Estimated by a model fitted to DFT

According to ML-estimated r²SCAN+rVV10, an IrSb3(110) [Im-3]/CaF2(110) [Fm-3m] stack has a work of separation W_sep of 0.5 J/m^2.

According to ML-estimated r²SCAN+rVV10, a BiOCl(001) [P4/nmm]/PbTi3O7(001) [P21/m] stack has a work of separation W_sep of 0.3 J/m^2.

According to ML-estimated r²SCAN+rVV10, an Ac(111) [Fm-3m]/CuBS2(101) [I-42d] stack (remark: this method failed a lab check: work of separation) has a work of separation W_sep of 2 J/m^2.

At the ML-estimated r²SCAN+rVV10 level, Cmcm ScGe(010) on P63/mmc Pt2Si3(0001) shows a work of separation W_sep of 2.5 J/m^2.

According to ML-estimated r²SCAN+rVV10, a Ti5Te4(100) [I4/m]/Sb(0001) [R-3m] stack has a work of separation W_sep of 0.3 J/m^2.

According to ML-estimated r²SCAN+rVV10, the interface between Fe(110) and Ti5Si3(10−10) (remark: this method has passed no lab check, and failed one on pairs that react) has a work of separation W_sep of 4.5 J/m^2.

According to ML-estimated r²SCAN+rVV10, a SrGa4(112) [I4/mmm]/CdSe(100) [F-43m] stack (remark: this method failed a lab check: work of separation) has a work of separation W_sep of 1 J/m^2.

According to ML-estimated r²SCAN+rVV10, a BaF2(110) [Fm-3m]/CaSe(100) [Fm-3m] stack has a work of separation W_sep of 0.7 J/m^2.